{"compound": "MgSnSb2", "space_group": "I-42d", "system": "Sn and Sb on each other's sites, charge: 0", "method": "ML-r²SCAN+rVV10", "energy cost of swapping two nearby atoms [eV]": 1.20}